Estimates for ideal, clean interfaces

compound	theory	remark	result
cubic chromium(100)/tetragonal Zr2Ni(101)	ML-predicted r²SCAN+rVV10	-	ideal work of separation (W_sep) 2.98 J m⁻²
cubic PdCu3(100)/cubic iron(100)	ML-predicted r²SCAN+rVV10	-	ideal work of separation (W_sep) 3.05 J m⁻²
Pm-3m AuZn(110) on Pnma SrNbO3(100)	ML-predicted r²SCAN+rVV10	-	ideal work of separation (W_sep) 1.96 J m⁻²
Pbcn W2C(111) on Fm-3m Mg2Si(110)	ML-predicted r²SCAN+rVV10	this method failed a lab check: work of separation	ideal work of separation (W_sep) 2.87 J m⁻²
tetragonal FeNi(100)/orthorhombic molybdenum trioxide (100)	ML-predicted r²SCAN+rVV10	this method failed a lab check: work of separation	ideal work of separation (W_sep) 2.22 J m⁻²
cubic TmAu(110)/rhombohedral aluminum fluoride (10-14)	ML-predicted r²SCAN+rVV10	this method failed a lab check: work of separation	ideal work of separation (W_sep) 1.45 J m⁻²
Al3Sc(111)/sodium tantalate (010) (orthorhombic perovskite type) interface	ML-predicted r²SCAN+rVV10	this method failed a lab check: a work of adhesion's change between two substrates	separation work 0.84 J m⁻²
cubic aluminum(111)/hexagonal Sr3GaN3(0001)	ML-predicted r²SCAN+rVV10	this method failed a lab check: work of separation	ideal work of separation (W_sep) 1.63 J m⁻²
Fm-3m ZrB12(111) on P-3m1 La2O3(0001)	ML-predicted r²SCAN+rVV10	this method failed a lab check: work of separation	ideal work of separation (W_sep) 1.92 J m⁻²
monoclinic Pt5Se4(001)/cubic ZrMo2(111)	ML-predicted r²SCAN+rVV10	-	ideal work of separation (W_sep) 3.29 J m⁻²
cobalt(0001)/molybdenum mononitride (10−11) (δ-MoN type) interface	ML-predicted r²SCAN+rVV10	this method has passed no lab check, and failed one on pairs that react	separation work 3.41 J m⁻²
orthorhombic calcium stannate (100)/cubic potassium telluride (110)	ML-predicted r²SCAN+rVV10	-	ideal work of separation (W_sep) 0.83 J m⁻²
hexagonal CoSn(0001)/cubic YZn(111)	ML-predicted r²SCAN+rVV10	-	ideal work of separation (W_sep) 3.48 J m⁻²
tetragonal Ba3In2O6(001)/cubic barium fluoride (110)	ML-predicted r²SCAN+rVV10	-	ideal work of separation (W_sep) 0.95 J m⁻²
R-3m SrSn2As2(0001) on I4/mmm TiH2(101)	ML-predicted r²SCAN+rVV10	-	ideal work of separation (W_sep) 0.7 J m⁻²
orthorhombic dimolybdenum carbide (010)/hexagonal nickel arsenide (10-10)	ML-predicted r²SCAN+rVV10	-	ideal work of separation (W_sep) 2.85 J m⁻²